Machine-learning estimates, not calculations

Q: What does surrogate r2SCAN+rVV10 give for hexagonal ScB2(0001) on rhombohedral NiS(11-20)?
A: The work of separation is 3.44 J/m².

Q: What does surrogate r2SCAN+rVV10 give for Pm-3m LaCd(110) on Pm-3m SrTl(110)?
A: The work of separation is 1.65 J/m².

Q: What does surrogate r2SCAN+rVV10 give for P6/mmm YSi2(10-10) on P6/mmm ScB2(10-11)?
A: The work of separation is 2.62 J/m².

Q: What does surrogate r2SCAN+rVV10 give for P63/mmc Mo2GaC(0001) on P6/mmm ThNi2(0001)?
A: The work of separation is 5.01 J/m².